Q: What does ML-r2SCAN give for the dilute limit of Y doping in Hf (P63/mmc, #194)?
A: The ΔH_sol (elemental solute reference) is 0.6 eV.

Q: What does ML-HSE06 give for InTl2Na3I6 (C2/m, #12)?
A: The estimated Eg is 2.7 eV.

Task: estimate the ML-r2SCAN result for InZn3CuS5 (Cm, #8).
Answer: electron band mass 0.18 mₑ

Task: estimate the ML-HSE06 result for C9H11NO4S (P21, #4).
Answer: estimated Eg 5.1 eV